Predictions of a model fitted to DFT for possibly hypothetical materials (not first-principles results)

At the ML-r2SCAN with HSE06 band edges level, O on the P site in monoclinic IrP₂ (space group P2₁/c) (in the growth that favours it most) (remark: further charges may be stable) shows a defect formation energy E^f for a mid-gap Fermi level of 1.74 eV. According to ML-r2SCAN+rVV10, ErSI (space group Pmmn) has a modulus of rigidity of 16.2 GPa. According to ML-r2SCAN+rVV10, hexagonal RbLaMgBr₆ (space group P6₃) has a hole effective mass of 5.9 m_0. According to ML-DFT (r2SCAN), Rb2Ra2CaO4 (space group R-3m) has a B0 of 44.0 GPa. At the ML-DFT (r2SCAN) level, rhombohedral Na₂TiW₃O₁₂ (space group R3̄m) shows a formation energy from the elements of -2.47 eV per atom. According to ML-DFT (r2SCAN), the neutral Se vacancy in Chevrel phase CaMo₆Se₈ (Se-rich) has an energy of formation of 2.72 eV. According to ML-DFT (r2SCAN), the monoclinic Mg₁₁CdP₄N₄ (010) surface (space group Cm) has an IP of 4.16 eV. According to ML-DFT (r2SCAN), the (110) surface of HfRuGe2 (space group Pbam) has an E_surf of 1.55 J/m².